A fitted model's guesses for possibly hypothetical materials:

ML-DFT-r2SCAN gives orthorhombic SrBiVO5 (space group No. 61) a mean field temperature of 23.6 K.